| Crystal | Symmetry | Method | Energy of formation [eV per atom] |
|---|---|---|---|
| MoO(P2O7) | Pnma | ML-PBEsol | -2.06 |
| ZrScTi2Sn2 | P4/nmm | ML-r2SCAN | -0.56 |
| Tl2MgU2S6 | C2/m | ML-r2SCAN+rVV10 | -1.38 |
| YAg2Zn10 | Fmmm | ML-r2SCAN | -0.18 |
| Y3ScS6 | Cmc21 | ML-HSEsol | -2.30 |
| SnMgPb | P4/nmm | ML-r2SCAN | -0.02 |
| Hf4C3S | R-3m | ML-r2SCAN | -1.26 |
| BaPd3O4 | Pm-3n | ML-r2SCAN | -1.24 |